Approximate values from a learned model for possibly hypothetical materials:

Compound & Symmetry & Method & ΔH$_f$ [eV/atom] \\
\hline
tetragonal ordered Sr$_{0.5}$Ca$_{2.5}$Zn$_2$ & P4/mmm & ML-r2SCAN & -0.2 \\